Surrogate-model predictions

At the ML-predicted r2SCAN meta-GGA level, interstitial Ge (Ge<sub>i</sub>) diffusion in bixbyite Sc<sub>2</sub>O<sub>3</sub> (No. 206) (2- charge state) shows a migration barrier of 1.45 eV.
At the surrogate HSE06 hybrid DFT level, a complex of a La-for-Al substitution and an As-for-O substitution in α-Al<sub>2</sub>O<sub>3</sub> (No. 167) shows a pair binding energy (positive = bound) for As<sub>O</sub><sup>•••</sup> + La<sub>Al</sub><sup>•</sup> ⇌ (As<sub>O</sub>-La<sub>Al</sub>)<sup>••••</sup> of 1.81 eV.
According to estimated HSE06 hybrid DFT, interstitial Se (Se<sub>i</sub>) diffusion in zircon-type HfSiO<sub>4</sub> (No. 141) (2- charge state) has a migration barrier of 0.58 eV.
At the ML-predicted HSE06 hybrid DFT level, a complex of an interstitial Be atom and a Zn-for-Ga substitution in zinc blende GaAs (No. 216) shows a pair binding energy (positive = bound) for Zn<sub>Ga</sub>′ + Be<sub>i</sub><sup>••</sup> ⇌ (Zn<sub>Ga</sub>-Be<sub>i</sub>)<sup>•</sup> of 0.94 eV.
At the ML-r2SCAN meta-GGA level, interstitial P (P<sub>i</sub>) diffusion in bulk 2H-MoS<sub>2</sub> (No. 194) (1+ charge state) shows a migration barrier of 0.89 eV.
At the ML-HSE06 hybrid DFT level, As on P's site next to Ga on In's site in zinc-blende InP (F-43m) shows a pair binding energy (positive = bound) for As<sub>P</sub><sup>×</sup> + Ga<sub>In</sub><sup>×</sup> ⇌ (As<sub>P</sub>-Ga<sub>In</sub>)<sup>×</sup> of 0.06 eV.
At the estimated r2SCAN meta-GGA level, interstitial Cr (Cr<sub>i</sub>) diffusion in fluorite-type CaF<sub>2</sub> (No. 225) (1+ charge state) shows a migration barrier of 1.72 eV.
At the ML-predicted HSE06 hybrid DFT level, B on Hf's site next to Ti on Hf's site in monoclinic HfO2 (P21/c) shows a pair binding energy (positive = bound) for B<sub>Hf</sub>′ + Ti<sub>Hf</sub><sup>×</sup> ⇌ (B<sub>Hf</sub>-Ti<sub>Hf</sub>)′ of 0.34 eV.
According to ML-predicted HSE06 hybrid DFT, a complex of a Ga-for-Zn substitution and a Fe-for-Zn substitution in wurtzite ZnO has a pair binding energy (positive = bound) for Fe<sub>Zn</sub><sup>×</sup> + Ga<sub>Zn</sub><sup>•</sup> ⇌ (Fe<sub>Zn</sub>-Ga<sub>Zn</sub>)<sup>•</sup> of 0.02 eV.
At the estimated HSE06 hybrid DFT level, a complex of a N-for-O substitution and a B-for-Zr substitution in ordered Hf<sub>0.5</sub>Zr<sub>0.5</sub>O<sub>2</sub> (No. 7) (ordered alloy) shows a pair binding energy (positive = bound) for B<sub>Zr</sub><sup>•</sup> + N<sub>O</sub><sup>•••••</sup> ⇌ (B<sub>Zr</sub>-N<sub>O</sub>)<sup>••••••</sup> of 4.39 eV.
At the ML-HSE06 hybrid DFT level, a complex of an interstitial Cr atom and substitutional Mg in C (No. 227) shows a pair binding energy (positive = bound) for E<sub>F</sub> at midgap of 5.07 eV.
According to ML-estimated HSE06 hybrid DFT, Mn on Ga's site next to interstitial O in wurtzite GaN (P63mc) (remark: shallow levels aren't counted) has a (-1/-2) thermodynamic transition level above the valence band edge of 2.84 eV.